Machine-learning estimates, not calculations

formula	method	remark	work of separation [J/m²]
rhombohedral Al2O3(01-12) with a LiTa3O8(110) overlayer	ML-predicted r2SCAN+rVV10	-	1.13
Pd2Ge(11-21) with a SrHg(111) overlayer	ML-predicted r2SCAN+rVV10	-	1.91
ZnAl2S4(110) with a ScPt3(110) overlayer	ML-predicted r2SCAN+rVV10	this method failed a lab check: work of separation	1.77
P21/c NdSe2(100) on Fm-3m GeTe(100)	ML-predicted r2SCAN+rVV10	-	0.78
Sc(0001) on Ru-ended RuSi(111) (caesium chloride structure)	ML-predicted r2SCAN+rVV10	this method has passed no lab check, and failed one on pairs that react	4.28
ZnSe2(110) with a TiB(001) overlayer	ML-predicted r2SCAN+rVV10	this method failed a lab check: work of separation	3.35
RbDyS2(11-20) with an AlB2-type YSi2(11-20) overlayer	ML-predicted r2SCAN+rVV10	this method failed a lab check: work of separation	0.82
GaAs(110) with a LaRhO3(110) overlayer	ML-predicted r2SCAN+rVV10	-	1.13
KLaTe2(10-14) with a GeF2(101) overlayer	ML-predicted r2SCAN+rVV10	-	0.53
Bi(0001) in contact with polar orthorhombic hafnia-structured ZrO2(100)	ML-predicted r2SCAN+rVV10	this method failed a lab check: a work of adhesion's change between two substrates	0.38
cubic C(111) with an YGa2(0001) overlayer	ML-predicted r2SCAN+rVV10	this method failed a lab check: work of separation	4.64
Bi2Te3(0001) with an YTaO4(010) overlayer	ML-predicted r2SCAN+rVV10	-	0.27
Bi2Te3(0001) with a NiSb(0001) overlayer	ML-predicted r2SCAN+rVV10	this method failed a lab check: work of separation	1.4
hexagonal Co(0001) with a LiTl(110) overlayer	ML-predicted r2SCAN+rVV10	-	2.18
Bi2Se3(0001) with an YSF(0001) overlayer	ML-predicted r2SCAN+rVV10	-	0.3
Ag(001) in contact with WO3(010)	ML-predicted r2SCAN+rVV10	this method failed a lab check: a work of adhesion's change between two substrates	0.65